Surrogate-model predictions

compound  space group  system  method  result
zinc-blende InP  F-43m  Sb at a site normally held by In directly beside Si on the P sublattice  ML-predicted HSE06  binding energy when E_F lies at the conduction band's bottom 0.67 eV
α-quartz SiO2  -  P occupying one O site in the first coordination shell of the Fe-on-Si substitution  ML-estimated HSE06  binding energy (Fermi level at the conduction band's bottom) -0.64 eV
Hf0.5Zr0.5O2 in hafnia's polar orthorhombic form, with Hf and Zr in alternate (001) planes  -  nearest-neighbour pair of one Li atom in an interstitial position and a single Mn interstitial  estimated HSE06  complex binding energy for total charge +2 0.04 eV
θ-Al2O3  -  Si in interstitial configuration in the -2 charge state  ML-r2SCAN  migration barrier 0.95 eV